Surrogate-model predictions for known or invented materials (not simulated directly)

LaYMg28SbP in P-3m1 by ML-DFT (r2SCAN) => g(EF) 0.390 per eV per atom
Mn4Bi2O in Pbam by ML-DFT (r2SCAN) => spin polarization at the Fermi level 2 %
C8H14Cl2Cu2P4S2 in P21/c by ML-r2SCAN+SOC => spin-splitting parameter α of the conduction band 0.0000 eV Å
DyPt2Si in Pnma by ML-DFT (r2SCAN) => interband ε2 at 1.5 eV 21.0